# Learned estimates of DFT results for materials that may not exist (not simulated directly)

ML-GW (G₀W₀@r²SCAN) gives germanium carbide (No. 173) an estimated band gap of 3.02 eV.
ML-r2SCAN predicts that a (011̄)-oriented Mg₃Bi₂O₆ surface (No. 2) has a surface energy γ of 0.54 J m⁻².
ML-r²SCAN+rVV10 gives LiH₂I (No. 63) a shear modulus of 6.3 GPa.
ML-r²SCAN on a learned potential's paths predicts that Al diffusion via vacancies in Al₃Si (No. 223) (path: the easiest) has an activation barrier for hopping of 0.44 eV.
ML-r²SCAN+rVV10 predicts that SnO(001) with a Ni(111) overlayer (remark: this method failed a lab check) has an ideal work of separation (W_sep) of 1.75 J m⁻².
ML-r²SCAN+U+rVV10 and HSE06 gives Ca6Ni5O15 (P21) a high-frequency dielectric constant ε∞ of 5.17.
ML-r2SCAN gives CsNaBe₂F₆ (No. 15) a formation energy per atom of -3.40 eV/atom.
ML-r²SCAN+rVV10 predicts that YLuO₂ (No. 63) has an estimated band gap of 0.00 eV.
ML-r2SCAN predicts that a (201)-oriented Gd₃MgGaO₇ surface (No. 15) (from the bulk band edges) has an IP of 6.11 eV.
ML-r2SCAN gives a neutral vacancy on the In sublattice in Au₃In₂ (No. 62) (indium chemical potential at its upper limit) a defect formation enthalpy ΔHf of 0.88 eV.
ML-r²SCAN with HSE06 band edges predicts that Ba on the Y site in Ba₂YO₃F (No. 129) (remark: further charges may be stable) has an acceptor ionization energy (0/-) of 1.28 eV.
ML-r2SCAN predicts that a (010)-oriented C₆H₄AgN₅ surface (No. 2) has a surface energy γ of 0.12 J m⁻².